Rough figures, taken from calculations and perturbed at random

When interstitial Fe atoms, q = +2 in wurtzite ZnO (unpaired electrons: 4) is calculated with approximate r2SCAN, the migration barrier (within the (0 0 1) plane) is 0.11 eV. We ran approximate r2SCAN on Mo-site Au with an adjacent Mo vacancy in bcc Mo and found that its energy barrier for diffusion (excluding formation) (in all three dimensions) is 1.53 eV.